Estimates, from a fitted model

# ML-estimated melting point [K]; ML-estimated highest phonon frequency [cm-1]; ML-estimated Young's modulus [gigapascals]; ML-estimated bulk modulus [gigapascals]
AlO25P7Zn6 = 1200 1223 96 80
europium(II) bromide = 1000 146 32.5 29
BiCuP2S6 = 860 543 43.8 32
LiS2 = 700 523 54 35
LuPt2 = 2400 219 213 200
Li11Se4C3N5 = 960 1742 35.5 28
Rb5Sb3 = 880 155 17.0 15
AuBe13 = 1700 811 264 130
RbFe2Cl5 = 800 325 26.0 20
AgCl5Pb2 = 690 214 27.2 29
Br3Ti5 = 1500 308 66 41
tin tetrachloride = 290 402 11.8 8
P4H15C19NO6 [P-1, triclinic] = 510 3340 17.4 12
GdFeSe3 [Pnma] = 1400 242 73 65
rubidium hexabromoplatinate = 800 238 17.8 14
SbTe = 850 159 47.8 38
Br8Cl3Na5Te3 = 580 250 18.1 15
I2OS [Pca2_1, orthorhombic] = 320 938 12.5 8
Ge2O = 900 472 64 43
Hf3Mn = 1800 226 143 120
FeGePS2 = 1200 478 96 50
YbScO3 [Pnma] = 2600 661 224 180
Ag2O5Si2 = 1100 1118 66 68
AlLu3O6 = 2500 761 211 170
BaCdCs2I6 = 830 144 17.1 14
Fe2I2S = 990 391 33.9 24
Nb0.9Cu0.1 = 2000 246 143 180
Al3NaSb2Te2 = 1100 361 38.1 36
IO4SiTa = 1500 1112 95 56
Ge3Ni3O15Sc2Sm2 = 1900 801 195 160
BaCu2GeTe4 = 1100 229 45.9 36
Eu3La2B6S19Pb2 = 1300 832 57 51